compound & space group & method & optical birefringence (λ → ∞) \\
\hline
RbK₂PaF₈ & I4̄m2 & ML-r2SCAN shifted to the HSE06 gap & 0.0031 \\
C₆H₅NO₄S & P2₁/c & ML-r2SCAN+rVV10 shifted to the HSE06 gap & 0.32 \\
CaAgP & Pnma & ML-r2SCAN shifted to the HSE06 gap & 0.134 \\
Ga3Cu3Te4Se2 & P-421m & ML-r2SCAN+rVV10 shifted to the HSE06 gap & 0.042 \\
KAuPSeS₂ & C2/m & ML-r2SCAN+rVV10 shifted to the HSE06 gap & 0.162 \\
C5H8Cl3MnNO & P21/c & ML-r2SCAN+rVV10 shifted to the HSE06 gap & 0.132 \\
NaAl(SeO₄)₂ & P1̄ & ML-r2SCAN shifted to the HSE06 gap & 0.037 \\
CsBiSnBr₆ & P312 & ML-r2SCAN+rVV10 shifted to the HSE06 gap & 0.0196 \\
K2CdP2O7 & C2/c & ML-r2SCAN shifted to the HSE06 gap & 0.0135 \\
K₂Pd(OH)₆ & R3̄ & ML-r2SCAN shifted to the HSE06 gap & 0.037 \\
ZnPdUO₆ & P1 & ML-r2SCAN shifted to the HSE06 gap & 0.193 \\
Cs₇RbFe₈O₁₆ & Pbca & ML-r2SCAN+U shifted to the HSE06 gap & 0.0235 \\
ScSn₈P₇O₂₈F₁₂ & P2₁ & ML-r2SCAN shifted to the HSE06 gap & 0.030 \\
Na₃Bi₂InTe₆ & C2/m & ML-r2SCAN shifted to the HSE06 gap + SOC & 0.55 \\
Li7ThGe5S12 & R3 & ML-r2SCAN shifted to the HSE06 gap & 0.033 \\
Rb₂Zn₆Se₇ & P4₂nm & ML-r2SCAN+rVV10 shifted to the HSE06 gap & 0.038 \\